Surrogate-model predictions

germanium, Ag_Ge-V_Ge pair in the 0 charge state by surrogate r2SCAN -> rate-limiting migration barrier 0.99 eV
3C-SiC, Ag on Si's site next to B on Si's site by ML-HSE06 (remark: shallow levels aren't counted) -> transition level above valence band (-2/-3) 1.94 eV
α-quartz SiO2 [P3221], Lu_Si substitution beside an aluminum atom occupying a silicon site by estimated HSE06 (remark: shallow levels aren't counted) -> energy of the 0/-1 transition above the valence band top 1.76 eV
ZrO2 [P42/nmc], migration of interstitial germanium, tetragonal, charge +4 by ML-HSE06 -> activation energy for migration 2.5 eV
orthorhombic Si2N2O, diffusing I interstitials carrying total charge -1 by ML-predicted r2SCAN -> energy barrier for diffusion (excluding formation) 0.69 eV
zinc-blende GaSb, W atom occupying a Ga site beside a C atom occupying a Ga site by estimated HSE06 -> charge-conserving binding energy for C_Ga(+1) + W_Ga(0) → C_Ga–W_Ga(+1) 0.23 eV
monoclinic HfO2, N on O's site next to Te on O's site by ML-predicted HSE06 -> complex binding energy with E_F at the conduction band's bottom 0.03 eV
MgO [Fm-3m], substitutional Y on the Mg site and the O-on-Mg substitution side by side by ML-estimated HSE06 -> neutral binding energy 3.17 eV
diamond cubic Si [Fd-3m], nearest-neighbor pair of Cl substituting for Si and Au on the Si site by ML-HSE06 (remark: shallow levels aren't counted) -> 0/-1 level relative to the VBM 1.05 eV
β-Ga2O3, Cu interstitial directly beside one O atom in an interstitial position by surrogate HSE06 -> reaction energy gain for Cu_i(+2) + O_i(0) → Cu_i–O_i(+2) 0.26 eV
ZrSiO4 [I41/amd], magnesium atom occupying a zirconium site next to an extra, interstitial beryllium atom by ML-HSE06 (remark: shallow levels aren't counted) -> ε(+2/+1) above the valence band maximum 0.13 eV
wurtzite BeO, Fe_Be-Zn_Be complex by ML-HSE06 -> binding energy (positive if they attract) (Fe_Be(-2) + Zn_Be(0) → Fe_Be–Zn_Be(-2)) 0.52 eV